Machine-learning estimates, not calculations

According to ML-DFT-HSE06, Cu migration by the interstitial mechanism in SiC (space group F-43m) (3C, charge +2) has a migration barrier of 1.98 eV.
At the surrogate DFT-HSE06 level, C on Hf's site next to S on O's site in monoclinic HfO2 (space group P21/c) shows a binding energy ((C_Hf–S_O)′′ formed from C_Hf′′ + S_O^{×}, isolated defects minus complex) of 2.27 eV.